ML-r2SCAN+U predicts that V₆O₁₁Ga [Pm, No. 6] has an energy separation to the next valence band of the same spin of 0.041 eV.
ML-r2SCAN predicts that CsCuPdF₅ [Pnma, No. 62] has an energy separation to the next valence band of the same spin of 0.010 eV.
ML-r2SCAN+U predicts that Ac2MgMnO6 [C2/m] has an energy separation to the next valence band of the same spin of 0.020 eV.
ML-r2SCAN+U predicts that SrCoWO6 [P312] has an energy separation to the next valence band of the same spin of 0.083 eV.